# Estimates from a network trained on simulations for materials that may not exist

Compound; Symmetry; System; Functional; Remark; Result
TiVPt2Pb6O14; R3m, No. 160; -; ML-r2SCAN+rVV10; -; E_f -1.64 eV atom⁻¹
a-Ge–Te–Se–S (27 at.% Ge, 10 at.% Te, 32 at.% Se and 31 at.% S); -; -; ML-r²SCAN; a learned potential made the glass; dielectric constant κ (static) 7.7
rubidium trichloromanganate (RbMnCl3); P-6m2, No. 187; -; ML-HSE06; -; estimated energy gap 5.30 eV
film of CoAl(110) on SrO(110); -; -; ML-r2SCAN+rVV10; this method failed a lab check; ideal work of separation (W_sep) 1.49 J m⁻²
orthorhombic calcium difluoride; -; Ho at the Ca position; ML-r2SCAN with HSE06 band edges; "further charges may be stable; 4f levels left out"; charge-state transition level (0/+) referenced to the VBM 8.55 eV
K3Tl(PO4)2; C2/m, No. 12; -; ML-r²SCAN; -; me* 0.86 m_e
orthorhombic perovskite SmRhO3; -; -; ML-r²SCAN; -; mh* 2.31 m_e
Ag2ZnIn2S5; Cm; neutral S vacancy, S-rich; ML-r²SCAN; -; formation enthalpy 1.59 eV